Machine-learning estimates, not calculations

## Pmc21 AlInN2(010) [wurtzite (10-10)] on I41/a CaZnF4(112)
ML-estimated r2SCAN+rVV10 results
work of separation (WoS): 1.1 J m⁻²